ML-r²SCAN+rVV10 shifted to the HSE06 gap predicts that Cs3InBr6 (P42/m) has a real part of the refractive index for E ∥ c at 589 nm of 1.82.
ML-r2SCAN gives K₃Rb₂AtO₆ (No. 12) an estimated minimum direct band gap with spin-orbit coupling of 1.64 eV.
ML-r²SCAN+rVV10 and HSE06 predicts that Ba₄OBr₆ (No. 186) has a maximum thickness-mode electromechanical coupling coefficient k_t² of 2.48 %.
ML-r²SCAN shifted to the HSE06 gap gives K2CaHgF6 (R3) a real part of the refractive index at 589 nm with the electric field perpendicular to c of 1.50.
ML-r2SCAN predicts that YPt₅Au₂ (No. 139) has a bare intraband plasma frequency ħω_p of 3.64 eV.
ML-r²SCAN+rVV10 predicts that a (100) slab of Tl₂TeI₆ (No. 128) has a directionally averaged tensile surface stress of 0.10 N/m.
ML-r2SCAN predicts that Sr3CuAu3 (C2/m) has a product of electrical resistivity ρ and carrier mean free path λ of 25.1 ×10⁻¹⁶ Ω m².
ML-r²SCAN+rVV10 with HSE06 band edges predicts that C_Te in Ag₂BeSnTe₄ (No. 82) (remark: further charges may be stable) has an E_CBM - E(+/0) of 0.99 eV.